Machine-learning estimates for known or invented materials (not simulated directly).

formula & space group & case & functional & remark & result \\
\hline
silver orthosilicate (Ag4SiO4) & P4_2/n & F substituting for O & ML-HSE06 & further charges may be stable & (0/1−) acceptor level above the valence band 1.67 eV \\
AlCrV2O6 & R3 & - & ML-r2SCAN+U & - & CBM effective mass 8.8 m₀ \\
glassy H-Si-N-O (31 at.% Si, 10 at.% N and 7 at.% O, balance H, ρ = 1.978 g/cm³) & - & - & ML-r2SCAN+rVV10 & a learned potential made the glass & ΔEf -0.45 eV per atom \\
SrTa3FeO10 & Amm2 & - & ML-r²SCAN & - & shear modulus of elasticity 100 GPa \\
BaCdCo4Ni5 & Imma & - & ML-r²SCAN & - & E_f 0.08 eV per atom \\
CaGdPd2Sn2 & P6_3/mmc & (11-28)-oriented surface & ML-r²SCAN & - & γ_surf 0.98 J/m^2 \\
face-centered cubic palladium & - & aluminum dissolved at low concentration & ML-r²SCAN & - & impurity solution energy relative to its pure element -2.68 eV \\
Pt3CuAg5 & Cmcm & (131)-oriented surface & ML-r²SCAN & - & work function Φ 4.81 eV \\
Cs2NaAs7 & P2_1/c & As vacancy & ML-DD-RSH-CAM & further charges may be stable & (1+/0) donor level above the valence band 1.07 eV \\
glassy SiMgON (28 at.% Si, 13.8 at.% Mg, 34.9 at.% O and 23.3 at.% N) & - & - & ML-r²SCAN & a learned potential made the glass & formation energy E_f -2.12 eV per atom \\
Ti3Pt4Mo2 & C2/m & - & ML-r²SCAN & - & shear modulus of elasticity 94 GPa \\
Sc4NiAg3 & P4/mmm & - & ML-r²SCAN & - & plasma frequency 5.19 eV \\
Mg2CdN2 & R-3m & (11-26) surface & ML-r2SCAN+rVV10 & - & VBM depth below vacuum 4.06 eV \\
MgS0.75Se0.125Te0.125/Zn0.875Mg0.125S0.375Se0.625 heterostructure, pseudomorphic on Ge(001) & - & - & ML-HSE06 with spin–orbit coupling & this method failed a lab check & VBM of the first layer relative to the second layer -0.28 eV \\
MoP(10-11) on top of Bi2S2Se(0001) [R-3m] & - & - & ML-r2SCAN+rVV10 with HSE06 band edges & this method failed a lab check & n-type barrier height -0.60 eV \\
NbNiRuCu & I2_12_12_1 & - & ML-r²SCAN & - & plasma frequency 2.93 eV \\
BeGePt6 & Cm & (11-2)-oriented surface & ML-r²SCAN & - & γ_surf 1.55 J/m^2 \\
In3Ga3Se4S2 & C2/m & - & ML-r2SCAN+rVV10 & - & effective mass of holes 0.61 m₀ \\
BaCa2Pd & Cmcm & - & ML-r²SCAN & - & resistivity ρ at 300 K 44.6 μΩ·cm \\
BaSb2Te4 & P6_3mc & pair of Ba_Sb and Sb_Ba antisite defects, charge: 0 & ML-r2SCAN+rVV10 & - & defect formation energy E_form of a closely spaced antisite pair 0.88 eV \\
Hf4O5As2 & Amm2 & (031)-oriented surface & ML-r²SCAN & - & γ_surf 1.14 J/m^2 \\
matlockite-type samarium oxychloride & - & (101)-oriented surface, from the bulk band edges & ML-r2SCAN+rVV10 & 4f levels left out & VBM depth below vacuum 7.16 eV \\
K0.5Ag0.5TaO3/NaTaO3 heterostructure, pseudomorphic on BaTiO3(001) & - & - & an ML model of a dielectric-dependent hybrid with spin–orbit coupling & this method failed a lab check & VBM of the first layer relative to the second layer 0.27 eV \\
Y6In2Ge3S13 & Imm2 & - & ML-HSE06 & - & estimated band gap Eg 1.04 eV \\
C7H17NO7S & P-1 & - & ML-PBE0 & - & low-frequency dielectric constant 4.11 \\
Ba2As6O11 & P1 & - & ML-r²SCAN & - & CBM effective mass 3.0 m₀ \\
Mn2FeCu6Ge2 & P4/mmm & (113)-oriented surface & ML-r²SCAN & - & γ_surf 1.37 J/m^2 \\
In6GaBi2 & C2/m & (10-3)-oriented surface & ML-r2SCAN+rVV10 & - & work function Φ 4.06 eV \\
SrCa3Mg3Zn9Ge4N16 & Imm2 & - & ML-r²SCAN & - & r2SCAN high-frequency relative permittivity 5.88 \\
Al2NaSb & Pm-3m & - & ML-r2SCAN+rVV10 & - & E_f 0.03 eV per atom \\
Nb5VO15 & P-1 & (001) surface & an ML model of the study of adsorption in HSE06+D4 (starting from r2SCAN+rVV10's structures) & - & HSE06-D4 adsorption energy of CO -0.51 eV \\
NiSnP2O7 & C2 & - & ML-HSE06 & - & electronic contribution to the dielectric constant 3.38 \\